Neural-network predictions

When Fm3̄m strontium oxide (100) on Fm3̄m xenon(111) is calculated with ML-r2SCAN+rVV10 (remark: this method failed a lab check), the W_sep is 0.19 J/m^2.

We ran ML-r2SCAN+rVV10 on I4₁/amd dimolybdenum nitride (001) on Im3̄m iron(110) (remark: this method failed a lab check) and found that its W_sep is 3.88 J/m^2.

When Fdd2 Sr3As4(010) on R3m InGaZnO4(11-20) is calculated with ML-r2SCAN+rVV10 (remark: this method failed a lab check), the W_sep is 1.18 J/m^2.

When R3̄c alumina(011̄2) on C222₁ Y₃TaO₇(110) is calculated with ML-r2SCAN+rVV10 (remark: this method failed a lab check), the W_sep is 1.95 J/m^2.

When Cmmm Ta₅B₆(010) on Fm3̄m rhodium(111) is calculated with ML-r2SCAN+rVV10 (remark: this method failed a lab check), the W_sep is 5.82 J/m^2.

When R3̄m Ti₅Al₂C₃(0001) on Im3̄m phosphorus(110), coincidence cell 3 is calculated with ML-r2SCAN+rVV10 (remark: this method failed a lab check), the W_sep is 3.81 J/m^2.

We ran ML-r2SCAN+rVV10 on P4̄m2 Si₃Ge(112) [diamond structure (110)] on R3̄m KLaO₂(0001), coincidence cell 4 (remark: this method failed a lab check) and found that its W_sep is 0.39 J/m^2.

When Pnma Ir₂Si(001) on P3̄m1 titanium diselenide (0001) is calculated with ML-r2SCAN+rVV10 (remark: this method failed a lab check), the W_sep is 1.06 J/m^2.

We ran ML-r2SCAN+rVV10 on F-43m AlAs(110) on P-3m1 SrMg2As2(10-11) (remark: this method failed a lab check) and found that its W_sep is 0.52 J/m^2.

When Fm3̄m palladium(111) on R3̄m Ba₂PCl(101̄4) is calculated with ML-r2SCAN+rVV10 (remark: this method failed a lab check), the W_sep is 1.90 J/m^2.

When I4/mmm CsAuCl₃(100) on P6̄m2 tungsten carbide (112̄0), coincidence cell 4 is calculated with ML-r2SCAN+rVV10 (remark: this method failed a lab check), the W_sep is 1.82 J/m^2.

We ran ML-r2SCAN+rVV10 on P4₂/mcm silver hexafluorotantalate (102) on Pnma copper antimony disulfide (001) (remark: this method failed a lab check) and found that its W_sep is 0.47 J/m^2.

When P4/nmm BaHfN₂(001) on Fd3̄m silicon(111) is calculated with ML-r2SCAN+rVV10 (remark: this method failed a lab check), the W_sep is 0.90 J/m^2.

We ran ML-r2SCAN+rVV10 on P6₃/mmc dihafnium sulfide (0001) on P6₃/mmc ruthenium(101̄0) (remark: this method failed a lab check) and found that its W_sep is 5.48 J/m^2.

We ran ML-r2SCAN+rVV10 on F4̄3m zinc selenide (110) on P4₂/mnm germanium dioxide (100) (remark: this method failed a lab check) and found that its W_sep is 0.26 J/m^2.

We ran ML-r2SCAN+rVV10 on Cmc2₁ Zn₂PN₃(100) on P6₃mc cadmium sulfide (101̄0) (remark: this method failed a lab check) and found that its W_sep is 0.73 J/m^2.